Surrogate-model predictions for real and hypothetical materials (not first-principles results).

crystal & space group & case & functional & result \\
\hline
amorphous germanium-antimony-tellurium-sulfur (40 at.% Ge, 9 at.% Sb, 30 at.% Te and 21 at.% S) & - & - & an ML model of a learned potential & density 4.85 g/cm³ \\
Sc6As2TeS3 & C2/m & - & ML-HSE06 & estimated band gap 0.00 eV \\
TiMn3Ga4Fe8 & I4/mmm & - & ML-HSE06 & estimated band gap 0.00 eV \\
Cu6SbAs & I213 & (210) facet & ML-r2SCAN & work function 4.63 eV \\